crystal  space group  functional  result
HfNbBiS₃O₃  P4₂nm, no. 102  ML-r2SCAN, quasi-harmonic to first order  mean linear thermal expansion at 300 K by r2SCAN 8 10⁻⁶/K
strontium magnesium tin oxide SrMg₂Sn₂O₇  I4/mmm, no. 139  ML-r2SCAN, quasi-harmonic to first order  mean linear thermal expansion at 300 K by r2SCAN 10 10⁻⁶/K
tantalum phosphide TaP₃  Pm3̄m, no. 221  ML-r2SCAN  mean linear thermal expansion at 300 K 9 ppm/K
scandium chloride ScCl  Fm3̄m, no. 225  ML-r2SCAN  mean linear thermal expansion at 300 K 22 ppm/K
nickel manganese iridium oxide Ni₂MnIrO₈  Cmmm, no. 65  ML-r2SCAN  mean linear thermal expansion at 300 K 7 ppm/K
Au-Ag-In compound Au₂AgIn  P4/mmm, no. 123  ML-r2SCAN, quasi-harmonic to first order  mean linear thermal expansion at 300 K by r2SCAN 23 10⁻⁶/K
Y3In5O12  Ia-3d  ML-r2SCAN, quasi-harmonic to first order  mean linear thermal expansion at 300 K by r2SCAN 9 10⁻⁶/K
BaYbF4  I41/amd  ML-r2SCAN, quasi-harmonic to first order  mean linear thermal expansion at 300 K by r2SCAN 20 10⁻⁶/K
Ta₁₀GaSiGe₃  I422, no. 97  ML-r2SCAN  mean linear thermal expansion at 300 K 7 ppm/K
Fe-Co-In compound FeCoIn  P3m1, no. 156  ML-r2SCAN, quasi-harmonic to first order  mean linear thermal expansion at 300 K by r2SCAN 16 10⁻⁶/K
magnesium indium telluride MgIn₂Te₄  Fd3̄m, no. 227  ML-r2SCAN  mean linear thermal expansion at 300 K 10 ppm/K
vanadium telluride V₃Te₄  C2/m, no. 12  ML-r2SCAN  mean linear thermal expansion at 300 K 14 ppm/K
Ba-Zn-In compound BaZn₂In₂  P4/nmm, no. 129  ML-r2SCAN  mean linear thermal expansion at 300 K 19 ppm/K
Y₁₃Re₆As₂C₉S₆  P3̄m1, no. 164  ML-r2SCAN  mean linear thermal expansion at 300 K 7 ppm/K
Ti₂Si₂O₇  C2/m, no. 12  ML-r2SCAN, quasi-harmonic to first order  mean linear thermal expansion at 300 K by r2SCAN 3 10⁻⁶/K
Sc4TaTiP3N3  Cm  ML-r2SCAN, quasi-harmonic to first order  mean linear thermal expansion at 300 K by r2SCAN 8 10⁻⁶/K
La2Ir4CuGe3  P-4m2  ML-r2SCAN, quasi-harmonic to first order  mean linear thermal expansion at 300 K by r2SCAN 9 10⁻⁶/K
Ta2Si3MoPd2  P-62m  ML-r2SCAN  mean linear thermal expansion at 300 K 8 ppm/K
Co2SbAs  P-6m2  ML-r2SCAN, quasi-harmonic to first order  mean linear thermal expansion at 300 K by r2SCAN 12 10⁻⁶/K
manganese silicide MnSi  P2₁3, no. 198  ML-r2SCAN, quasi-harmonic to first order  mean linear thermal expansion at 300 K by r2SCAN 10 10⁻⁶/K
InAl(GaO₃)₂  R3̄, no. 148  ML-r2SCAN, quasi-harmonic to first order  mean linear thermal expansion at 300 K by r2SCAN 6 10⁻⁶/K
orthorhombic LuF₃  -  ML-r2SCAN, quasi-harmonic to first order  mean linear thermal expansion at 300 K by r2SCAN 13 10⁻⁶/K
K6AlP3  P21/m  ML-r2SCAN+rVV10, quasi-harmonic to first order  mean linear thermal expansion at 300 K by r2SCAN 26 10⁻⁶/K
B₂O₃  Ia3̄, no. 206  ML-r2SCAN  mean linear thermal expansion at 300 K 17 ppm/K
cobalt tantalum sulfide Co₃TaS₄  Pm3̄m, no. 221  ML-r2SCAN  mean linear thermal expansion at 300 K 11 ppm/K
titanium oxide Ti₃O  P31m, no. 157  ML-r2SCAN  mean linear thermal expansion at 300 K 8 ppm/K
Hf-Ti-Mn compound HfTi₃Mn₈  P3, no. 143  ML-r2SCAN, quasi-harmonic to first order  mean linear thermal expansion at 300 K by r2SCAN 12 10⁻⁶/K
HCaScWO6  P21  ML-r2SCAN, quasi-harmonic to first order  mean linear thermal expansion at 300 K by r2SCAN 9 10⁻⁶/K
Zn-Ni-Ga compound Zn₇NiGa₁₆  Fm3̄m, no. 225  ML-r2SCAN, quasi-harmonic to first order  mean linear thermal expansion at 300 K by r2SCAN 20 10⁻⁶/K
Sc-Al-Cu compound ScAlCu₃  P2, no. 3  ML-r2SCAN, quasi-harmonic to first order  mean linear thermal expansion at 300 K by r2SCAN 14 10⁻⁶/K
strontium iridium tantalum oxide Sr₂IrTaO₆  P2₁/c, no. 14  ML-r2SCAN, quasi-harmonic to first order  mean linear thermal expansion at 300 K by r2SCAN 7 10⁻⁶/K
Sr₂ZnSeO₆  R3̄, no. 148  ML-r2SCAN, quasi-harmonic to first order  mean linear thermal expansion at 300 K by r2SCAN 13 10⁻⁶/K